Estimates for ideal, clean interfaces

Fm-3m LiBr(110) on Pnma LaCrO3(100) by ML-r2SCAN+rVV10 -> separation work 1.32 J m⁻²
Ba(110) on TiSi2(010) (C54 structure) by ML-r2SCAN+rVV10 (remark: this method has passed no lab check, and failed one on pairs that react) -> ideal work of separation (W_sep) 1.99 J m⁻²
film of Pa-3 PdSb2(110) on Fm-3m CsH(110) by ML-r2SCAN+rVV10 (remark: this method failed a lab check: work of separation) -> separation work 1.02 J m⁻²
film of I4/mmm TiAl3(112) on C2/m Hf2Te(100) by ML-r2SCAN+rVV10 -> separation work 2.08 J m⁻²
film of I4/m Ba2CaWO6(110) on Amm2 KNbO3(100) by ML-r2SCAN+rVV10 -> separation work 0.94 J m⁻²
film of I41/amd TiO2(112) on Fm-3m HoN(100) by ML-r2SCAN+rVV10 -> separation work 0.89 J m⁻²
film of Pnma LaRhO3(001) on Fm-3m HgF2(110) by ML-r2SCAN+rVV10 -> separation work 2.57 J m⁻²
film of Pnma PdSi(101) on Cmc21 Cs2Se3(110) by ML-r2SCAN+rVV10 (remark: this method failed a lab check: work of separation) -> separation work 0.82 J m⁻²
film of P63/mmc Cd(0001) on Pm-3m LaMg(111) by ML-r2SCAN+rVV10 -> separation work 1.78 J m⁻²
film of I41/amd Mo2N(100) on Cmce Ga(100) by ML-r2SCAN+rVV10 -> separation work 2.5 J m⁻²
film of Fm-3m HoTe(100) on P42/mnm SnO2(100) by ML-r2SCAN+rVV10 (remark: this method failed a lab check: work of separation) -> separation work 1.85 J m⁻²
film of Fd-3m CoAl2O4(100) on I-42d SiO2(001) by ML-r2SCAN+rVV10 -> separation work 2.75 J m⁻²
film of P63/mmc Ti2InN(10-10) on Fm-3m Cu(100) by ML-r2SCAN+rVV10 -> separation work 1.89 J m⁻²
film of R-3m PtTe(0001) on P-62m TaN(10-11) by ML-r2SCAN+rVV10 -> separation work 1.12 J m⁻²
film of Fm-3m Au(110) on I4/m Nb5Te4(110) by ML-r2SCAN+rVV10 -> separation work 1.33 J m⁻²
film of P-62m Pd2Si(10-10) on Pna21 ZnCl2(100) by ML-r2SCAN+rVV10 (remark: this method failed a lab check: work of separation) -> separation work 0.85 J m⁻²
Fm-3m Ag(110) on I41/amd NbBO4(100) by ML-r2SCAN+rVV10 (remark: this method failed a lab check: work of separation) -> separation work 0.81 J m⁻²
Fm-3m DyH2(110) on F-43m CdTe(110) by ML-r2SCAN+rVV10 (remark: this method failed a lab check: work of separation) -> separation work 1.06 J m⁻²
film of Pbcn Mo2C(010) on R-3m Ti5Al2C3(0001) by ML-r2SCAN+rVV10 -> separation work 4.72 J m⁻²
film of Fm-3m NdSe(100) on Imma BaAg2(011) by ML-r2SCAN+rVV10 -> separation work 0.71 J m⁻²
film of Pm-3m TiRe(100) on R-3m RbLuO2(10-14) by ML-r2SCAN+rVV10 (remark: this method failed a lab check: work of separation) -> separation work 1.25 J m⁻²
film of P-6m2 MoP(10-10) on Fm-3m HgF2(110) by ML-r2SCAN+rVV10 (remark: this method failed a lab check: work of separation) -> separation work 1.35 J m⁻²
P4/mmm CuAu(001) on Pm-3m Cu3Au(110) by ML-r2SCAN+rVV10 -> separation work 3.41 J m⁻²
film of Fddd TiSi2(010) on Fm-3m SrF2(110) by ML-r2SCAN+rVV10 (remark: this method failed a lab check: work of separation) -> separation work 0.62 J m⁻²